Neural-network predictions for materials that may not exist (not calculations)

[ML-r²SCAN with HSE06 band edges] triclinic BiCuW2O8 [P-1], fluorine substituting for oxygen, at the defect's most favorable μ limit (remark: further charges may be stable): formation energy with Fermi level in mid gap = 1.10 eV
[ML-r²SCAN with HSE06 band edges] Ta2O5 [C2/c], W on Ta's site, in the growth that favours it most (remark: further charges may be stable): formation energy with Fermi level in mid gap = -0.41 eV
[ML-r²SCAN+rVV10 with HSE06 band edges] hexagonal BaAgSb [P63/mmc], oxygen substituting for antimony, at the defect's most favorable μ limit (remark: further charges may be stable): formation energy with Fermi level in mid gap = 2.93 eV
[ML-r²SCAN with HSE06 band edges] triclinic BiFeTe2O8 [P-1], bismuth antisite on the tellurium site, at the defect's most favorable μ limit (remark: further charges may be stable): formation energy with Fermi level in mid gap = 0.67 eV
[ML-r²SCAN+rVV10 with HSE06 band edges] monoclinic Ba2Sc2Se5 [C2/m], selenium antisite on the scandium site, at the defect's most favorable μ limit (remark: further charges may be stable): formation energy with Fermi level in mid gap = 1.24 eV
[ML-r²SCAN with HSE06 band edges] monoclinic ordered Mg0.5Cd0.5O [Cm], chlorine substituting for oxygen, at the defect's most favorable μ limit (remark: further charges may be stable): formation energy with Fermi level in mid gap = -0.34 eV
[an ML model of the study of a defect (r²SCAN, against HSE06's band edges)] cubic ordered Ga0.875Al0.125As [F-43m], tin substituting for arsenic (remark: further charges may be stable): defect's formation energy in mid-gap, under the growth that favours it = 0.78 eV
[ML-r²SCAN with HSE06 band edges] orthorhombic Y2ZnS4 [Pnma], interstitial hydrogen, at the defect's most favorable μ limit (remark: further charges may be stable): formation energy with Fermi level in mid gap = 1.42 eV
[an ML model of the study of a defect (r²SCAN+rVV10, against HSE06's band edges, with one trapped carrier's self-interaction removed)] trigonal CaInS2Cl [P3m1], sodium substituting for calcium (remark: further charges may be stable): defect's formation energy in mid-gap, under the growth that favours it = 0.84 eV
[ML-r²SCAN+rVV10 with HSE06 band edges] rhombohedral MgAl2Se4 [R-3m], fluorine substituting for selenium, at the defect's most favorable μ limit (remark: further charges may be stable): formation energy with Fermi level in mid gap = 0.96 eV
[ML-r²SCAN with HSE06 band edges] monoclinic titanium dioxide [C2/m], yttrium substituting for titanium, at the defect's most favorable μ limit (remark: further charges may be stable): formation energy with Fermi level in mid gap = 1.88 eV
[ML-r²SCAN with HSE06 band edges] CuMg2AlSe4 [I-42m], Se vacancy, in the growth that favours it most (remark: further charges may be stable): formation energy with Fermi level in mid gap = 3.04 eV
[ML-r²SCAN with HSE06 band edges] Ba4Zr3TiO12 [P4/mmm], Ba vacancy, in the growth that favours it most (remark: further charges may be stable): formation energy with Fermi level in mid gap = 0.98 eV
[an ML model of the study of a defect (r²SCAN, against HSE06's band edges, with one trapped carrier's self-interaction removed)] trigonal Ca4Ta2O9 [P-3c1], interstitial hydrogen (remark: further charges may be stable): defect's formation energy in mid-gap, under the growth that favours it = 0.97 eV
[ML-r²SCAN with HSE06 band edges] monoclinic ordered Sr0.2Ca0.8O [C2/m], magnesium substituting for strontium, at the defect's most favorable μ limit (remark: further charges may be stable): formation energy with Fermi level in mid gap = 0.77 eV
[ML-r²SCAN with HSE06 band edges] orthorhombic AgBa2PS4 [Pmn21], chlorine substituting for sulfur, at the defect's most favorable μ limit (remark: further charges may be stable): formation energy with Fermi level in mid gap = 1.40 eV
[ML-r²SCAN with HSE06 band edges] triclinic C17H14Cl2O4 [P-1], chlorine antisite on the carbon site, at the defect's most favorable μ limit (remark: further charges may be stable): formation energy with Fermi level in mid gap = 2.28 eV
[ML-r²SCAN+rVV10 with HSE06 band edges] triclinic AgBiP2S6 [P-1], fluorine substituting for sulfur, at the defect's most favorable μ limit (remark: further charges may be stable): formation energy with Fermi level in mid gap = 0.54 eV
[an ML model of the study of a defect (r²SCAN, against HSE06's band edges)] trigonal Si2RuO6 [P-3m1], boron substituting for silicon (remark: further charges may be stable): defect's formation energy in mid-gap, under the growth that favours it = 1.12 eV
[ML-r²SCAN with HSE06 band edges] tetragonal AgCuCdSiS4 [I-4], phosphorus substituting for silicon, at the defect's most favorable μ limit (remark: further charges may be stable): formation energy with Fermi level in mid gap = 0.83 eV
[ML-r²SCAN with HSE06 band edges] hexagonal La3AgSiS7 [P63], magnesium substituting for lanthanum, at the defect's most favorable μ limit (remark: further charges may be stable): formation energy with Fermi level in mid gap = 0.93 eV
[ML-r²SCAN with HSE06 band edges] hexagonal BaTaVO6 [P63/mmc], barium-site vacancy, at the defect's most favorable μ limit (remark: further charges may be stable): formation energy with Fermi level in mid gap = 2.58 eV
[ML-r²SCAN with HSE06 band edges] KCN [C2/m], F on N's site, in the growth that favours it most (remark: further charges may be stable): formation energy with Fermi level in mid gap = 2.27 eV
[ML-r²SCAN with HSE06 band edges] tetragonal AgCd2AlSe4 [I-42m], silver-site vacancy, at the defect's most favorable μ limit (remark: further charges may be stable): formation energy with Fermi level in mid gap = 0.34 eV